ML-r2SCAN+rVV10 with HSE06 band edges predicts that a nitrogen-for-sulfur substitution in Ge2SiS4 [P21/c] (remark: further charges may be stable) has a transition level above valence band (0/-1) of 0.8 eV.
ML-r2SCAN+rVV10 with HSE06 band edges predicts that a nitrogen-for-sulfur substitution in Ag2CdSnS4 [I-42m] (remark: further charges may be stable) has a transition level above valence band (0/-1) of 0.7 eV.
ML-r2SCAN+rVV10 with HSE06 band edges gives P on Si's site in ScAl15Si8Se8 [C2] (remark: further charges may be stable) a transition level above valence band (0/-1) of 1.7 eV.
ML-DFT-HSE06 gives an iron-for-germanium substitution in BaGe4O9 [P321] (remark: further charges may be stable) a transition level above valence band (0/-1) of 1.8 eV.
ML-DFT-HSE06 predicts that a vacancy on the phosphorus sublattice in NbGa15Bi8P8 [C2] (remark: further charges may be stable) has a transition level above valence band (0/-1) of 0.3 eV.
ML-r2SCAN with HSE06 band edges gives a magnesium-for-aluminum substitution in Ca3AlN3 [P21/c] (remark: further charges may be stable) a transition level above valence band (0/-1) of 0.7 eV.
ML-DFT-HSE06 gives a silver-for-strontium substitution in Sr4AlNbO8 [P21/c] (remark: further charges may be stable) a transition level above valence band (0/-1) of 1.2 eV.
ML-DFT-HSE06 gives C on P's site in BaCuSi2P3 [P21/m] (remark: further charges may be stable) a transition level above valence band (0/-1) of 0.1 eV.
ML-DD-RSH-CAM gives Br on P's site in Ba5(PO4)3Br [P63/m] (remark: further charges may be stable) a transition level above valence band (0/-1) of 4.5 eV.
ML-DFT-HSE06 predicts that a vacancy on the sulfur sublattice in CuGaS2 [P-4m2] (remark: further charges may be stable) has a transition level above valence band (0/-1) of 1.4 eV.
ML-r2SCAN with HSE06 band edges gives a cobalt-for-mercury substitution in CdHgSi2P4 [I-4] (remark: further charges may be stable) a transition level above valence band (0/-1) of 1.4 eV.
ML-DD-RSH-CAM gives La on Sr's site in Sr(SCN)2 [C2/c] (remark: further charges may be stable) a transition level above valence band (0/-1) of 5.1 eV.
ML-DD-RSH-CAM gives a vacancy on the sulfur sublattice in MoSeS [R3m] (remark: further charges may be stable) a transition level above valence band (0/-1) of 0.8 eV.
ML-DD-RSH-CAM predicts that antisite copper on the osmium sublattice in Cu2OsSiTe4 [I-42m] (remark: further charges may be stable) has a transition level above valence band (0/-1) of 0.3 eV.
ML-r2SCAN with HSE06 band edges predicts that interstitial H in ScInSr [F-43m] (remark: further charges may be stable) has a transition level above valence band (0/-1) of 0.4 eV.
ML-r2SCAN with HSE06 band edges predicts that an aluminum-for-titanium substitution in NiTi7O16 [P2/c] (remark: further charges may be stable) has a transition level above valence band (0/-1) of 0.6 eV.
ML-DFT-HSE06 gives Zr vacancy in ZrGeO4 [Cmmm] (remark: further charges may be stable) a transition level above valence band (0/-1) of 1.2 eV.
ML-r2SCAN with HSE06 band edges gives a bromine-for-selenium substitution in Cu2SiSeS2 [Imm2] (remark: further charges may be stable) a transition level above valence band (0/-1) of 1.1 eV.
ML-DFT-HSE06 gives a magnesium-for-aluminum substitution in β-SrAl2O4 [P63] (remark: further charges may be stable) a transition level above valence band (0/-1) of 1.1 eV.
ML-r2SCAN with HSE06 band edges predicts that a chromium-for-zinc substitution in Zn4P6ON12 [I-43m] (remark: further charges may be stable) has a transition level above valence band (0/-1) of 4.0 eV.
ML-r2SCAN+rVV10 with HSE06 band edges gives O vacancy in Sr2ThSi2O8 [R-3m] (remark: further charges may be stable) a transition level above valence band (0/-1) of 6.0 eV.
ML-r2SCAN+rVV10 with HSE06 band edges gives a lithium-for-strontium substitution in Sr6SeS5 [C2/m] (remark: further charges may be stable) a transition level above valence band (0/-1) of 0.6 eV.
ML-DFT-HSE06 predicts that a vacancy on the fluorine sublattice in Na6GaSn2BrF12 [P21/m] (remark: further charges may be stable) has a transition level above valence band (0/-1) of 3.4 eV.
ML-DFT-HSE06 gives Ca on Hf's site in CaHfO3 [R-3] (remark: further charges may be stable) a transition level above valence band (0/-1) of 1.0 eV.
ML-DD-RSH-CAM gives a lithium-for-cadmium substitution in BaCd2Te3 [Pmn21] (remark: further charges may be stable) a transition level above valence band (0/-1) of 0.1 eV.
ML-r2SCAN with HSE06 band edges gives a lithium-for-magnesium substitution in Ag2MgSiSe3S [Cm] (remark: further charges may be stable) a transition level above valence band (0/-1) of 0.2 eV.
ML-r2SCAN with HSE06 band edges predicts that a vacancy on the niobium sublattice in Nb2SiO7 [P-1] (remark: further charges may be stable) has a transition level above valence band (0/-1) of 1.8 eV.
ML-DFT-HSE06 gives a nitrogen-for-oxygen substitution in AlNbO4 [C2/m] (remark: further charges may be stable) a transition level above valence band (0/-1) of 2.2 eV.
ML-DFT-HSE06 predicts that F on O's site in Bi2(SO3)2(SO4) [P21/c] (remark: further charges may be stable) has a transition level above valence band (0/-1) of 3.2 eV.
ML-r2SCAN+rVV10 with HSE06 band edges gives Zn on As's site in K4ZnAs2 [R-3m] (remark: further charges may be stable) a transition level above valence band (0/-1) of 1.4 eV.
ML-r2SCAN+rVV10 with HSE06 band edges gives an arsenic-for-sulfur substitution in Pd3P2S8 [P-3m1] (remark: further charges may be stable) a transition level above valence band (0/-1) of 1.1 eV.
ML-DD-RSH-CAM predicts that a vacancy on the oxygen sublattice in Li4PbO4 [Cmcm] (remark: further charges may be stable) has a transition level above valence band (0/-1) of 4.3 eV.